Estimated by a model fitted to DFT

Formula	Method	Interface separation energy [J m⁻²]
film of hexagonal Ti(0001) on orthorhombic V$_2$B$_3$(010)	ML-r2SCAN+rVV10	5.25
film of cubic Co$_2$FeAl(110) on orthorhombic Cu$_3$Al(100)	ML-r2SCAN+rVV10	3.57